Surrogate-model predictions

According to surrogate r2SCAN+rVV10, the interface between Ta(110) and VB(111) (remark: this method has passed no lab check, and failed one on pairs that react) has a W_sep of 5.1 J/m^2.
According to surrogate r2SCAN+rVV10, a Be(10-11) [P6₃/mmc]/Sr(10-10) [P6₃/mmc] junction has a W_sep of 1.7 J/m^2.
According to surrogate r2SCAN+rVV10, P6/mmm YbSi2(10-11) on P63/mcm Zr5Ge3(10-10) has a W_sep of 2.5 J/m^2.
At the surrogate r2SCAN+rVV10 level, a NbN(10-12) [P-6m2]/SrNb₄O₆(001) [P4/mmm] junction shows a W_sep of 2.6 J/m^2.